trigonal RbNaAl2I8 in P-3m1, no. 164; ML-r2SCAN+rVV10; electron mass (in the ab plane) 0.4 m_e